Approximate values from a learned model for known or invented materials:

Calculations on the gallium niobium oxide GaNbO$_4$ (Cmmm) with ML-DFT-HSE06 yield a predicted VBM–CBM gap of 2.91 eV. Calculations on monolayer HfSe2 on NiTe2 with ML-r²SCAN+rVV10 with HSE06 band edges (remark: this method failed a lab check) yield an electron injection barrier of 0.25 eV. With ML-r²SCAN+U+rVV10, we obtain for Fr$_2$GeNiCl$_6$ (Fm$\bar{3}$m) a formation energy from the elements of -1.51 eV/atom. With ML-r²SCAN+rVV10, we obtain for the (100) surface of Cs3PdCl5 (P4/mbm) an ionisation energy of 5.44 eV. With ML-r²SCAN+rVV10 with HSE06 band edges, we obtain for a Mo$_2$N (001)/rhombohedral Al$_2$O$_3$ (01$\bar{1}$2) Schottky contact, lattice match 2 (remark: this method failed a lab check) an electron injection barrier of 3.78 eV. With ML-r²SCAN+rVV10, we obtain for Cd(0001) on LiTaO3(11−20) (lithium niobate structure) (remark: this method failed a lab check) a work of separation of 0.46 J m⁻². Calculations on the (10$\bar{1}$) face of As$_6$C$_2$O$_2$N (C2/m) with ML-DFT-r2SCAN yield a surface energy per unit area of 0.09 J m⁻². Calculations on Al$_3$In$_6$Ga$_2$CoBOs$_3$ (I$\bar{4}$m2) with ML-DFT-r2SCAN yield a predicted VBM–CBM gap of 0.00 eV. Calculations on the KTa$_x$Sb$_{1-x}$O$_3$ (x = 0.5)–YLuO$_3$ heterointerface (substrate: SrTiO$_3$(001)) with an ML model of a dielectric-dependent hybrid + spin-orbit coupling (remark: this method failed a lab check) yield a valence band offset (KTa$_{0.5}$Sb$_{0.5}$O$_3$ relative to YLuO$_3$) of -0.98 eV. Calculations on the Sr-Ag-V compound SrAgV$_4$ (F$\bar{4}$3m) with ML-DFT-r2SCAN yield a formation energy from the elements of 0.26 eV/atom. Calculations on the K$_x$Na$_{1-x}$SbO$_3$ (x = 0.5)–SrTiO$_3$ heterointerface (substrate: KTaO$_3$(001)) with an ML model of a dielectric-dependent hybrid + spin-orbit coupling (remark: this method failed a lab check) yield a conduction band offset (SrTiO$_3$ relative to K$_{0.5}$Na$_{0.5}$SbO$_3$) of 2.23 eV. Calculations on the In$_{0.6875}$Ga$_{0.3125}$As$_{0.0625}$P$_{0.75}$Sb$_{0.1875}$–Zn$_{0.875}$Cd$_{0.125}$S$_{0.5}$Te$_{0.5}$ heterointerface (substrate: InP(110)) with ML-HSE06 + spin-orbit coupling (remark: this method failed a lab check) yield a conduction band offset (Zn$_{0.875}$Cd$_{0.125}$S$_{0.5}$Te$_{0.5}$ relative to In$_{0.6875}$Ga$_{0.3125}$As$_{0.0625}$P$_{0.75}$Sb$_{0.1875}$) of 0.44 eV.